Estimates, from a fitted model

Columns: ML-estimated fundamental gap [electron volts]; ML-estimated polycrystalline bulk modulus [GPa]; ML-estimated Debye temperature [kelvin]; ML-estimated modulus of elasticity [GPa]
Na2SrGe5N8 | 3.30 120 521 180
KMnBr3 | 4.30 17 154 20
Cu0.75Ag0.2AlTe1.94S0.06 | 2.12 52 219 59
Rb2MgSi3S8 | 4.00 24 253 32
Ba3SnSb4Se11 | 1.14 28 175 37
Cr0.2Mg0.8S | 2.56 71 451 110
OsSeF2 | 1.07 48 199 56
PtC4S2F2 | 2.39 11 167 15
Cs0.75Ag1.25Se | 1.32 28 143 28
Dy2MnNiO5 | 2.17 150 383 180
Pmn2_1 Mg2GaAsN4 | 3.77 160 647 210
K0.97Cs0.03AuI4O12 | 2.63 29 204 38
NaY(TeO3)2 | 3.88 40 289 61
Pmc2_1 BaMgSe2 | 3.17 42 231 56
KHoTe2 | 2.36 30 187 46
HgCr2Se3.6S0.4 | 0.76 78 204 68